| Crystal | Space group | System | Functional | Remark | Result |
|---|---|---|---|---|---|
| CuP2S4 | P42/mbc | - | ML-hybrid DFT (HSE06) | - | estimated band gap 1.63 eV |
| cesium cadmium mercury chloride (Cs3Cd2HgCl9) | P-3m1 | - | ML-r²SCAN+rVV10 | - | formation enthalpy -1.73 eV atom⁻¹ |
| Ga8SnSi7O28 | P1 | - | ML-DFT (r2SCAN) | - | ion-clamped dielectric constant (r²SCAN) 3.05 |
| 1L WSi2N4 in contact with 1T-TaS2 | - | - | ML-r²SCAN+rVV10 | - | rigid work of separation 0.32 J/m^2 |
| titanium tin oxide (Ti3Sn7O20) | Cmmm | Ge_Sn, in the growth that favours it most | ML-r²SCAN with HSE06 band edges | further charges may be stable | defect formation energy at mid-gap 0.18 eV |
| β-AlxIn1−xGaO3 (x = 0.5)/β-(AlxGa1−x)2O3 (x = 0.75) heterojunction on β-In0.5Ga1.5O3(010) | - | - | an ML model of a dielectric-dependent hybrid with spin–orbit coupling | this method failed a lab check | conduction band discontinuity ΔE_c (positive if higher in β-Al1.5Ga0.5O3) 1.29 eV |
| 1L GaS in contact with Mo(111) | - | - | ML-r²SCAN+rVV10 with HSE06 band edges | this method failed a lab check | Schottky barrier Φ_n 1.00 eV |
| Sc12Bi3As7P3Se6 | R3m | - | ML-DFT (r2SCAN) | - | shear modulus 36.8 GPa |
| CdC4O2H4Cl2 | C2/m | C vacancy | ML-hybrid DFT (HSE06) | further charges may be stable | (-/0) defect level above the top of the valence band 3.62 eV |
| Ho8Ti4Cu4N5O15 | Pc | Cu–Ho antisite pair, charge: 0 | ML-DFT (r2SCAN) | - | E_f (close antisite pair) 2.24 eV |
| Zr3Cu4Si2 on an AlGaN2(0001) substrate | - | - | ML-r²SCAN with HSE06 band edges | this method failed a lab check | Schottky barrier Φ_n 1.13 eV |
| Hf8Al9In3Pt3Au | P63/mmc | - | ML-r²SCAN, quasi-harmonic to first order | - | r²SCAN orientation-averaged coefficient of linear thermal expansion at 300 K 8.9 10⁻⁶/K |
| amorphous Ti77Ba23 oxide | - | - | ML-r²SCAN+rVV10 | a learned potential made the glass | modulus of elasticity in tension 89 GPa |
| non-crystalline titanium-arsenic-selenium (14 at.% Ti, 39 at.% As and 47 at.% Se) | - | - | ML-r²SCAN+rVV10 | a learned potential made the glass | gravimetric density 4.45 g/cm³ |
| intermetallic Zr2Zn2In | P4/mbm | (210) surface plane | ML-DFT (r2SCAN) | - | electron work function 4.15 eV |
| MoNb on amorphous HfSiO4 | - | - | ML-DFT (r2SCAN) | a learned potential made the glass | unrelaxed work of adhesion 1.87 J/m^2 |
| scandium palladium antimonide (ScPdSb) | F-43m | N_Sb | ML-r²SCAN with HSE06 band edges | further charges may be stable | (-/0) defect level above the top of the valence band 0.08 eV |
| Cu3TeS2 | C2/m | V_S×, S-rich | ML-DFT (r2SCAN) | - | ΔE_f 1.28 eV |
| intermetallic Sr2CdPtNd6 | R-3 | - | ML-DFT (r2SCAN) | 4f levels left out | estimated band gap 0.00 eV |
| WSe | P63/mmc | - | ML-DFT (r2SCAN) | without LO-TO splitting | highest-frequency Γ mode without LO–TO splitting 250 cm⁻¹ |
| SiO2 | P42/mnm | (110) surface | an ML model of the study of adsorption in HSE06 (starting from r²SCAN's structures) | - | HSE06-calculated hydrogen adsorption energy ΔE_H 1.04 eV |
| Ti2NiPtCu2Al2 | P-4m2 | - | ML-DFT (r2SCAN) | - | formation enthalpy -0.62 eV atom⁻¹ |
| film of GaSb(110) (F-43m) on GaAs(111)B (F-43m) | - | - | ML-r²SCAN+rVV10 with HSE06 band edges | - | valence band discontinuity ΔE_v (positive if higher in GaSb) 0.30 eV |
| Ce15Zr3Cr2Pt3Rh2O45 | P4mm | - | ML-DFT (r2SCAN) | without LO-TO splitting | highest-frequency Γ mode without LO–TO splitting 715 cm⁻¹ |
| rubidium indium bromide (Rb2InBr5) | I4mm | - | ML-r²SCAN+rVV10 | - | formation enthalpy -1.52 eV atom⁻¹ |
| TaCuPS6 | P61 | - | ML-hybrid DFT (HSE06) | - | estimated band gap 1.21 eV |
| Sr3Pt4As4 | Immm | (105) surface | ML-DFT (r2SCAN) | - | electron work function 3.63 eV |
| zirconium tin copper nitride (Zr8Sn4CuN3) | P-3m1 | - | ML-DFT (r2SCAN) | - | bulk modulus B 134 GPa |
| non-crystalline Al26Y11.1Si5.5O39.1N18.4 | - | - | ML-r²SCAN with HSE06's shift | a learned potential made the glass; this method failed a lab check | estimated Tauc-plot optical bandgap 4.56 eV |
| LaxBi1−xScO3 (x = 0.5)/LaScO3 heterojunction on KNbO3(001) | - | - | an ML model of a dielectric-dependent hybrid with spin–orbit coupling | this method failed a lab check | conduction band discontinuity ΔE_c (positive if higher in LaScO3) 1.52 eV |
| gadolinium tin oxide (Gd2SnO5) | Pnma | - | ML-DFT (r2SCAN) | - | ε_s 15.2 |
| Ga | I4/mmm | isolated Cu impurity | ML-DFT (r2SCAN) | - | solution energy relative to the elemental solute 0.25 eV |